{"formula": "Ba5Si4", "sg": "C2/m", "xc": "ML-DFT (r2SCAN)", "Drude plasma frequency [eV]": 1.19}
{"formula": "Au12Ni7Ga9In3V5Y6", "sg": "P4/nmm", "xc": "ML-DFT (r2SCAN)", "Drude plasma frequency [eV]": 2.44}
{"formula": "Ti8C3O3N", "sg": "R-3m", "xc": "ML-DFT (r2SCAN)", "r2SCAN plasma frequency [eV]": 3.26}
{"formula": "SrBaAl4", "sg": "F-43m", "xc": "ML-DFT (r2SCAN)", "Drude plasma frequency [eV]": 5.02}
{"formula": "Cu2CeTlO2S2", "sg": "P4mm", "xc": "ML-DFT (r2SCAN)", "Drude plasma frequency [eV]": 0.57}
{"formula": "Cu4Al9Sc3O4", "sg": "Amm2", "xc": "ML-DFT (r2SCAN)", "Drude plasma frequency [eV]": 2.97}
{"formula": "Mo6Hf27LaN34", "sg": "P3m1", "xc": "ML-DFT (r2SCAN)", "Drude plasma frequency [eV]": 2.96}
{"formula": "Al5Ni2La", "sg": "Immm", "xc": "ML-DFT (r2SCAN)", "Drude plasma frequency [eV]": 4.83}
{"formula": "Ir6Ge", "sg": "R-3", "xc": "ML-DFT (r2SCAN)", "Drude plasma frequency [eV]": 4.01}
{"formula": "Al2ZnGe18Au15", "sg": "C2/m", "xc": "ML-DFT (r2SCAN)", "Drude plasma frequency [eV]": 3.54}
{"formula": "Sr2CrBiPd2Pt3", "sg": "Immm", "xc": "ML-r2SCAN+rVV10", "Drude plasma frequency [eV]": 2.55}
{"formula": "Tl2Ni3S2", "sg": "R-3m", "xc": "ML-DFT (r2SCAN)", "Drude plasma frequency [eV]": 2.82}
{"formula": "Zn4TaTi", "sg": "F-43m", "xc": "ML-DFT (r2SCAN)", "Drude plasma frequency [eV]": 3.30}
{"formula": "Hf9YbSiTe6", "sg": "Cmcm", "xc": "ML-DFT (r2SCAN)", "Drude plasma frequency [eV]": 1.99}
{"formula": "BiSrMg2", "sg": "P1", "xc": "ML-r2SCAN+rVV10", "Drude plasma frequency [eV]": 1.56}
{"formula": "SnFeAs", "sg": "P213", "xc": "ML-r2SCAN+rVV10", "Drude plasma frequency [eV]": 2.14}
{"formula": "Sn7Ni5", "sg": "I4mm", "xc": "ML-DFT (r2SCAN)", "Drude plasma frequency [eV]": 3.96}
{"formula": "Zn2CuSr2", "sg": "P4/nmm", "xc": "ML-r2SCAN+rVV10", "Drude plasma frequency [eV]": 4.10}
{"formula": "Ni2BiPdPt3", "sg": "I4/mmm", "xc": "ML-DFT (r2SCAN)", "Drude plasma frequency [eV]": 4.43}
{"formula": "Sc7C2Sb3", "sg": "Cmmm", "xc": "ML-DFT (r2SCAN)", "Drude plasma frequency [eV]": 2.47}
{"formula": "Ga21Er4Y28Si8As3", "sg": "P63/mmc", "xc": "ML-DFT (r2SCAN)", "Drude plasma frequency [eV]": 1.46}
{"formula": "V3Au4", "sg": "R-3", "xc": "ML-DFT (r2SCAN)", "Drude plasma frequency [eV]": 2.19}
{"formula": "Zn10Sb6H5", "sg": "P31m", "xc": "ML-DFT (r2SCAN)", "Drude plasma frequency [eV]": 2.64}
{"formula": "Ga6Sc5Y", "sg": "Cmmm", "xc": "ML-DFT (r2SCAN)", "Drude plasma frequency [eV]": 3.50}
{"formula": "Au7Pt3Pd15Cr3Mg4", "sg": "C2", "xc": "ML-DFT (r2SCAN)", "Drude plasma frequency [eV]": 2.77}
{"formula": "Al6Ge5H4RuW", "sg": "Cmme", "xc": "ML-DFT (r2SCAN)", "Drude plasma frequency [eV]": 2.01}
{"formula": "Cu2Ga2Nb2NdPr", "sg": "P4mm", "xc": "ML-DFT (r2SCAN)", "Drude plasma frequency [eV]": 3.26}
{"formula": "WGa16Eu2Sm2", "sg": "C2/m", "xc": "ML-DFT (r2SCAN)", "Drude plasma frequency [eV]": 2.89}
{"formula": "In5Ce3", "sg": "R32", "xc": "ML-DFT (r2SCAN)", "Drude plasma frequency [eV]": 1.80}
{"formula": "Sn2Cu5Sc", "sg": "P4/mmm", "xc": "ML-DFT (r2SCAN)", "Drude plasma frequency [eV]": 4.83}
{"formula": "MoSc5N6", "sg": "C2/m", "xc": "ML-DFT (r2SCAN)", "Drude plasma frequency [eV]": 1.87}
{"formula": "ZnIr2B2", "sg": "I4/mmm", "xc": "ML-DFT (r2SCAN)", "Drude plasma frequency [eV]": 3.02}